compound & method & unrelaxed work of adhesion [J m-2] \\
\hline
monolayer WSSe (S side down) on VTe2 & ML-r²SCAN+rVV10 & 0.3 \\
VN(100)–1L WSi2N4 interface & ML-r²SCAN+rVV10 & 0.4 \\
monolayer MoSSe (Se side down) on Mo(110) & ML-r²SCAN+rVV10 & 1.6 \\
Sn(101)–1L WSi2N4 interface & ML-r²SCAN+rVV10 & 0.3 \\
IrO2(110)–1L MoS2 interface & ML-r²SCAN+rVV10 & 0.5 \\
TaSe2–1L WSe2 interface & ML-r²SCAN+rVV10 & 0.3 \\
CuZn(110)–1L PtTe2 interface & ML-r²SCAN+rVV10 & 1.0 \\
Re(0001)–1L phosphorene interface & ML-r²SCAN+rVV10 & 3.8 \\
TaSe2–1L SnS interface & ML-r²SCAN+rVV10 & 0.4 \\
Mo(111)–1L WSi2N4 interface & ML-r²SCAN+rVV10 & 0.5 \\
Ru(10-11)–1L GeS interface & ML-r²SCAN+rVV10 & 3.5 \\
monolayer MoS2 on NbS2 & ML-r²SCAN+rVV10 & 0.3 \\
IrTe2–1L ZrNCl interface & ML-r²SCAN+rVV10 & 0.2 \\
TiSe2–1L PtTe2 interface & ML-r²SCAN+rVV10 & 0.3 \\
Ru(0001)–1L BiOCl interface & ML-r²SCAN+rVV10 & 0.6 \\
MoSi2(110)–1L arsenene interface & ML-r²SCAN+rVV10 & 1.4 \\